Estimates for ideal, clean interfaces

1. cubic NbIr3(110) grown on orthorhombic MoO3(100): ML-estimated r²SCAN+rVV10 (remark: this method failed a lab check: work of separation) work of separation W_sep 2.16 J m-2
2. film of K(110) on CrB-structured NbB(010): ML-estimated r²SCAN+rVV10 (remark: this method has passed no lab check, and failed one on pairs that react) work of separation W_sep 0.74 J m-2
3. cubic NdSb(100) grown on W(100) (Pm-3n): ML-estimated r²SCAN+rVV10 work of separation W_sep 2.51 J m-2
4. Fm-3m SrO(100) on I-4 ZnGa2S4(100): ML-estimated r²SCAN+rVV10 work of separation W_sep 0.37 J m-2
5. film of Ag(111) on TiSi2(010) (C49 type): ML-estimated r²SCAN+rVV10 (remark: this method has passed no lab check, and failed one on pairs that react) work of separation W_sep 2.35 J m-2
6. film of Al3Sc(111) on molybdite-structured MoO3(100): ML-estimated r²SCAN+rVV10 (remark: this method failed a lab check: a work of adhesion's change between two substrates) work of separation W_sep 2.67 J m-2
7. cubic LaSn3(100) grown on cubic KI(110): ML-estimated r²SCAN+rVV10 (remark: this method failed a lab check: work of separation) work of separation W_sep 0.37 J m-2
8. tetragonal Fe2B(001) grown on cubic LiTl(110): ML-estimated r²SCAN+rVV10 work of separation W_sep 2.13 J m-2
9. orthorhombic Sn2S3(101) grown on rhombohedral Sr2NBr(10-14): ML-estimated r²SCAN+rVV10 work of separation W_sep 0.5 J m-2
10. rhombohedral Ni3S2(10-11) grown on tetragonal W2B(211): ML-estimated r²SCAN+rVV10 work of separation W_sep 3.12 J m-2
11. P63/mmc Os(10-11) on Fm-3m KI(110): ML-estimated r²SCAN+rVV10 (remark: this method failed a lab check: work of separation) work of separation W_sep 0.77 J m-2
12. cubic TiIr3(110) grown on cubic Ca(100): ML-estimated r²SCAN+rVV10 work of separation W_sep 2.95 J m-2